# Output of a DFT surrogate for real and hypothetical materials (not simulated directly)

Within ML-r²SCAN, tetragonal BaZn2Ni3Ir2Pd4 (space group P4/mmm) is found to have an imaginary part of the interband dielectric function at 1.25 eV of 38.
orthorhombic Pr2Rh5Sn (space group Pbam) was studied in ML-r²SCAN, where its imaginary part of the interband dielectric function at 1.25 eV equals 29.
Within ML-r²SCAN, hexagonal Y5Ga4Bi4Ir15 (space group P6_3/mmc) is found to have an imaginary part of the interband dielectric function at 1.25 eV of 37.
tetragonal Ti13Zn2Cu3Pd (space group P4/mmm) was studied in ML-r²SCAN, where its imaginary part of the interband dielectric function at 1.25 eV equals 36.
Within ML-r²SCAN, trigonal SrInCu2Ta2 (space group P-3m1) is found to have an imaginary part of the interband dielectric function at 1.25 eV of 23.
orthorhombic Ca2MgSc2Pt4Au (space group Pmmm) was studied in ML-r²SCAN, where its imaginary part of the interband dielectric function at 1.25 eV equals 25.
CoGaAg2 (space group P-3m1) was studied in ML-r²SCAN, where its imaginary part of the interband dielectric function at 1.25 eV equals 31.
Ti4MgSnC2 (space group P-6m2) was studied in ML-r²SCAN, where its imaginary part of the interband dielectric function at 1.25 eV equals 26.
Within ML-r²SCAN, tetragonal Fe5CuIn2 (space group I4/mmm) is found to have an imaginary part of the interband dielectric function at 1.25 eV of 27.
Within ML-r²SCAN, Zr4W3Re5 (space group P312) is found to have an imaginary part of the interband dielectric function at 1.25 eV of 38.
rhombohedral Ca3Pd7Pt2 (space group R-3m) was studied in ML-r²SCAN, where its imaginary part of the interband dielectric function at 1.25 eV equals 35.
Within ML-r²SCAN, monoclinic Ba4Sr3Ag (space group Pm) is found to have an imaginary part of the interband dielectric function at 1.25 eV of 20.
Within ML-r²SCAN, orthorhombic Hf7Zn6Co3 (space group Cmcm) is found to have an imaginary part of the interband dielectric function at 1.25 eV of 33.
tetragonal MgCo8 (space group I4/mmm) was studied in ML-r²SCAN, where its imaginary part of the interband dielectric function at 1.25 eV equals 33.
monoclinic Sr16FeSi32Ni7Pt24 (space group Pm) was studied in ML-r²SCAN, where its imaginary part of the interband dielectric function at 1.25 eV equals 24.
Within ML-r²SCAN, Sc3C8Al (space group R3m) is found to have an imaginary part of the interband dielectric function at 1.25 eV of 13.
orthorhombic Ni15Sb2Te2 (space group Amm2) was studied in ML-r²SCAN, where its imaginary part of the interband dielectric function at 1.25 eV equals 34.
Within ML-r²SCAN, trigonal Sc2Ag3Zn4 (space group P-3m1) is found to have an imaginary part of the interband dielectric function at 1.25 eV of 32.
Within ML-r²SCAN, orthorhombic Ba3Pd2Ag3 (space group Cmcm) is found to have an imaginary part of the interband dielectric function at 1.25 eV of 18.
monoclinic Sr2Ti6V3Bi (space group C2/m) was studied in ML-r²SCAN, where its imaginary part of the interband dielectric function at 1.25 eV equals 26.
hexagonal Zr6Ir5Al7 (space group P6_3/mcm) was studied in ML-r²SCAN, where its imaginary part of the interband dielectric function at 1.25 eV equals 31.
trigonal YScCu2Si2 (space group P-3m1) was studied in ML-r²SCAN, where its imaginary part of the interband dielectric function at 1.25 eV equals 30.
Rh4Ga3Bi (space group P4/mmm) was studied in ML-r²SCAN, where its imaginary part of the interband dielectric function at 1.25 eV equals 27.
tetragonal La5Zr6Al6Cu (space group P4/mbm) was studied in ML-r²SCAN, where its imaginary part of the interband dielectric function at 1.25 eV equals 35.
monoclinic Zr2Ni2Ag3 (space group C2/m) was studied in ML-r²SCAN, where its imaginary part of the interband dielectric function at 1.25 eV equals 26.
Within ML-r²SCAN, Nb4SnSe6S2 (space group I4/m) is found to have an imaginary part of the interband dielectric function at 1.25 eV of 6.
Within ML-r²SCAN, rhombohedral V6Zn7 (space group R-3m) is found to have an imaginary part of the interband dielectric function at 1.25 eV of 36.
Within ML-r²SCAN, tetragonal AlNi2Cu4 (space group I4/mmm) is found to have an imaginary part of the interband dielectric function at 1.25 eV of 31.
tetragonal In2Si4SnBi15Pb2 (space group P4/mmm) was studied in ML-r²SCAN, where its imaginary part of the interband dielectric function at 1.25 eV equals 51.
NbCoB3 (space group Cmcm) was studied in ML-r²SCAN, where its imaginary part of the interband dielectric function at 1.25 eV equals 33.
cubic Sc4RhIn (space group F-43m) was studied in ML-r²SCAN, where its imaginary part of the interband dielectric function at 1.25 eV equals 30.
YCuN2 (space group Fmm2) was studied in ML-r²SCAN, where its imaginary part of the interband dielectric function at 1.25 eV equals 8.